According to ML-r2SCAN+rVV10 with HSE06 band edges, t-ZrO2(101) on top of cubic ZrO2(111) has a valence offset (film less substrate) of -0.4 eV.

At the ML-r2SCAN+rVV10 with HSE06 band edges level, MoSe2(0001) on top of hexagonal CdSe(10-10) shows a valence offset (film less substrate) of 0.7 eV.

At the ML-r2SCAN+rVV10 with HSE06 band edges level, R-3c AlF3(11-20) on Fm-3m SnF3(100) shows a valence offset (film less substrate) of -4.0 eV.

According to ML-r2SCAN+rVV10 with HSE06 band edges, Fm-3m BaO(100) on P21 HfZrO4(001) [ferroelectric hafnia (100)] has a valence offset (film less substrate) of 1.6 eV.

At the ML-r2SCAN+rVV10 with HSE06 band edges level, KI(100) on top of BaSnO3(110) shows a valence offset (film less substrate) of 1.1 eV.

At the ML-r2SCAN+rVV10 with HSE06 band edges level, La2Zr2O7(110) on top of MgTiO3(0001) shows a valence offset (film less substrate) of 0.3 eV.

According to ML-r2SCAN+rVV10 with HSE06 band edges, SnF4(001) on top of Cu2HgSiTe4(110), fit 2 has a valence offset (film less substrate) of -5.3 eV.

At the ML-r2SCAN+rVV10 with HSE06 band edges level, Aea2 Si2CN4(100) on Pm-3m RbAu(110), fit 3 shows a valence offset (film less substrate) of -2.5 eV.

At the ML-r2SCAN+rVV10 with HSE06 band edges level, cubic CsPbBr3(100) on top of ZnGeAs2(100), fit 2 shows a valence offset (film less substrate) of -0.2 eV.

At the ML-r2SCAN+rVV10 with HSE06 band edges level, Ba2TiO4(001) on top of NaI(100) shows a valence offset (film less substrate) of -0.7 eV.

According to ML-r2SCAN+rVV10 with HSE06 band edges, RbSmSe2(10-11) on top of InP(110) (remark: 4f levels left out) has a valence offset (film less substrate) of -0.3 eV.

At the ML-r2SCAN+rVV10 with HSE06 band edges level, Fd-3m Si(110) on P-4m2 InGaSb2(100) [zincblende (110)] shows a valence offset (film less substrate) of -0.3 eV.

According to ML-r2SCAN+rVV10 with HSE06 band edges, P21/c NdSe2(100) on P-3m1 Pr2O2Se(01-11) (remark: 4f levels left out) has a valence offset (film less substrate) of 0.8 eV.

According to ML-r2SCAN+rVV10 with HSE06 band edges, Cu2GeSe3(010) on top of PdS(001) has a valence offset (film less substrate) of 0.6 eV.

At the ML-r2SCAN+rVV10 with HSE06 band edges level, KF(100) on top of Ca2Ge(100), fit 3 shows a valence offset (film less substrate) of -7.1 eV.

According to ML-r2SCAN+rVV10 with HSE06 band edges, Ar(100) on top of BeSe(111)A has a valence offset (film less substrate) of -5.6 eV.

According to ML-r2SCAN+rVV10 with HSE06 band edges, Sr2PdO3(001) on top of Ca2SnO4(010) has a valence offset (film less substrate) of 1.4 eV.

According to ML-r2SCAN+rVV10 with HSE06 band edges, ZnAl2S4(110) on top of CuGaSe2(101), fit 2 has a valence offset (film less substrate) of -1.7 eV.

At the ML-r2SCAN+rVV10 with HSE06 band edges level, CaSO4(010) on top of Lu2SiO5(10-1) shows a valence offset (film less substrate) of -0.7 eV.

At the ML-r2SCAN+rVV10 with HSE06 band edges level, R-3c Cr2O3(0001) on Ia-3 La2O3(110) shows a valence offset (film less substrate) of 0.4 eV.

At the ML-r2SCAN+rVV10 with HSE06 band edges level, P-421m AgYTe2(101) on P-4m2 AlBP2(100) [zincblende (110)] shows a valence offset (film less substrate) of 0.2 eV.

At the ML-r2SCAN+rVV10 with HSE06 band edges level, ZnSnO3(11-20) on top of WSe2(0001) shows a valence offset (film less substrate) of -2.9 eV.

According to ML-r2SCAN+rVV10 with HSE06 band edges, HgCdTe2(001) [zincblende (100)] on top of RbCaF3(100) has a valence offset (film less substrate) of 4.2 eV.

At the ML-r2SCAN+rVV10 with HSE06 band edges level, TeO3(0001) on top of TiS3(10-1) shows a valence offset (film less substrate) of -2.7 eV.